Surrogate-model predictions

## tetragonal GaMnNbO6 (space group P4_2nm, tetragonal)
ML-r2SCAN+U and HSE06 results
total (electronic + ionic) dielectric constant: 28.7